ML-r2SCAN meta-GGA gives a single platinum impurity atom in Zn [P63/mmc, no. 194] an enthalpy of dissolution of the solute from its elemental form of -0.97 eV.

ML-r2SCAN meta-GGA predicts that a single platinum impurity atom in Mn [P63/mmc, no. 194] has an enthalpy of dissolution of the solute from its elemental form of -1.24 eV.